Task: estimate the ML-r2SCAN meta-GGA result for barium zinc phosphide (BaZn2P2) (No. 164).
Answer: effective mass (holes) 0.4 m₀

Q: What does ML-r²SCAN+rVV10 give for CsKSnSe2S (No. 12)?
A: The effective mass (holes) is 2.0 m₀.

Q: What does ML-r2SCAN meta-GGA give for lithium magnesium rhodium fluoride (LiMgRhF6) (No. 74)?
A: The effective mass (holes) is 8 m₀.

Q: What does ML-r²SCAN+rVV10 give for CsAg2SbCl6 (No. 146)?
A: The effective mass (holes) is 1.7 m₀.

Task: estimate the ML-r2SCAN meta-GGA result for potassium rubidium thallium fluoride (KRb32Tl7F40) (No. 79).
Answer: effective mass (holes) 5 m₀

Task: estimate the ML-r²SCAN+U result for barium ytterbium cobalt oxide (BaYbCo4O7) (No. 9).
Answer: effective mass (holes) 6 m₀

Task: estimate the ML-r²SCAN+rVV10 result for BaGa2I8 (C2/m).
Answer: effective mass (holes) 1.9 m₀

Task: estimate the ML-r2SCAN meta-GGA result for Ga10Sb4O25 (No. 6).
Answer: effective mass (holes) 7 m₀

Q: What does ML-r²SCAN, averaged at 300 K, over all directions give for magnesium zinc oxide (MgZn3O4) (No. 156)?
A: The ⟨m_h*⟩ is 2.4 m₀.

Task: estimate the ML-r²SCAN+rVV10 result for scandium lithium sulfide (ScLiS2) (No. 166).
Answer: effective mass (holes) 0.7 m₀

Task: estimate the ML-r²SCAN+rVV10 result for RbK3Cu2P2 (Pm).
Answer: effective mass (holes) 3.1 m₀

Task: estimate the ML-r²SCAN+rVV10 result for Y2MnInAg7Te9 (C2/c).
Answer: effective mass (holes) 0.6 m₀